Estimated by a model fitted to DFT

Calculations on tetragonal FeGa3 (101) covered by cubic GaN (110) with ML-r2SCAN+rVV10 yield an interfacial work of separation of 2.33 J m⁻².